Predictions of a model fitted to DFT (not calculations).

[ML-DFT-r2SCAN] Al2PO5F [Pnma], (100) surface: ionisation energy = 8.41 eV
[ML-DFT-r2SCAN] Sc2CuSe4 [P21/c], (11-1) surface: ionisation energy = 5.57 eV
[ML-DFT-r2SCAN] MgB2S4 [P2_1/c], (010) surface: ionisation energy = 6.21 eV
[ML-DFT-r2SCAN] LuAsO4 [C222_1], (510) surface: ionisation energy = 7.58 eV
[ML-DFT-PBEsol] GaSiB5 [C2], (100) surface: ionisation energy = 4.58 eV
[ML-DFT-r2SCAN] NbLa2O3S2 [I4/m], (110) surface: ionisation energy = 4.11 eV
[ML-DFT-r2SCAN] ZrCuKSe3 [P2_1/m], (100) surface: ionisation energy = 2.22 eV
[ML-DFT-r2SCAN] Ni2In-type BaF2, (11-24) surface: ionisation energy = 6.73 eV